columbite-type MgNb2O6 (100) with an ilmenite-type CaSnO3 (0001) overlayer by ML-r2SCAN+rVV10 (remark: this method failed a lab check) → work of separation 2.4 J/m²
monoclinic BiO2 (001) with a tetragonal CuGaSe2 (110) overlayer by ML-r2SCAN+rVV10 (remark: this method failed a lab check) → work of separation 1.1 J/m²
cubic HfO2 (111) with a hexagonal NiAs (10-10) overlayer by ML-r2SCAN+rVV10 (remark: this method failed a lab check) → work of separation 0.5 J/m²
cuprite Cu2O (110) with a cubic Nb3Sn (110) overlayer by ML-r2SCAN+rVV10 (remark: this method failed a lab check) → work of separation 4.5 J/m²
tetragonal InGaSb2 (112) [zincblende (110)] with a cubic CdS (110) overlayer by ML-r2SCAN+rVV10 (remark: this method failed a lab check) → work of separation 0.9 J/m²
tetragonal Ta5Si3 (110) with a monoclinic Lu2WO6 (100) overlayer by ML-r2SCAN+rVV10 (remark: this method failed a lab check) → work of separation 2.6 J/m²
orthorhombic Sr2PdO3 (001) with a hexagonal LaCu2 (10-11) overlayer by ML-r2SCAN+rVV10 (remark: this method failed a lab check) → work of separation 1.4 J/m²
rhombohedral PdCoO2 (01-12) with a hexagonal Ru (0001) overlayer by ML-r2SCAN+rVV10 (remark: this method failed a lab check) → work of separation 2.9 J/m²
rhombohedral NaHF2 (11-20) with a cubic La (110) overlayer by ML-r2SCAN+rVV10 (remark: this method failed a lab check) → work of separation 0.7 J/m²
monoclinic V2Se9 (110) with a cubic SrSe (100) overlayer by ML-r2SCAN+rVV10 (remark: this method failed a lab check) → work of separation 0.3 J/m²
Im-3m Ta(110) on R-3m Sr3V2O8(0001) by ML-r2SCAN+rVV10 (remark: this method failed a lab check) → work of separation 1.2 J/m²
monoclinic Nb2O5 (001) with a trigonal SiTe2 (01-11) overlayer by ML-r2SCAN+rVV10 (remark: this method failed a lab check) → work of separation 0.4 J/m²
pyrochlore-type La2Zr2O7 (110) with a cubic ScNiBi (110) overlayer, fit 2 by ML-r2SCAN+rVV10 (remark: this method failed a lab check) → work of separation 0.8 J/m²
cubic ZrN (100) with an orthorhombic Ru2Si (010) overlayer, fit 2 by ML-r2SCAN+rVV10 (remark: this method failed a lab check) → work of separation 2.9 J/m²
rhombohedral Bi2GeTe4 (0001) with an orthorhombic Ca2Sn (001) overlayer by ML-r2SCAN+rVV10 (remark: this method failed a lab check) → work of separation 0.8 J/m²
orthorhombic OsAs2 (010) with a B2 TmTl (100) overlayer by ML-r2SCAN+rVV10 (remark: this method failed a lab check) → work of separation 3.4 J/m²
hexagonal La (0001) with a Nowotny–Juza LiZnP (110) overlayer by ML-r2SCAN+rVV10 (remark: this method failed a lab check) → work of separation 1.8 J/m²
6H SiC (10-10) with a cubic SnTe (111) overlayer by ML-r2SCAN+rVV10 (remark: this method failed a lab check) → work of separation 2.1 J/m²
Fm-3m PtIn2(111) on I4/m Ga2Te5(101) by ML-r2SCAN+rVV10 (remark: this method failed a lab check) → work of separation 0.9 J/m²
cubic ZnSe (110) with a cubic K2Se (110) overlayer by ML-r2SCAN+rVV10 (remark: this method failed a lab check) → work of separation 0.6 J/m²
P4/mmm FePd(100) on F-43m InP(110) by ML-r2SCAN+rVV10 (remark: this method failed a lab check) → work of separation 2.4 J/m²
cubic SnTe (100) with a tetragonal Ta2Se (001) overlayer by ML-r2SCAN+rVV10 (remark: this method failed a lab check) → work of separation 0.4 J/m²
orthorhombic Ag2BaSnS4 (001) with a trigonal La2O3 (01-11) overlayer by ML-r2SCAN+rVV10 (remark: this method failed a lab check) → work of separation 0.6 J/m²
tetragonal BaTiO3 (100) with a cubic NiAl (110) overlayer by ML-r2SCAN+rVV10 (remark: this method failed a lab check) → work of separation 1.5 J/m²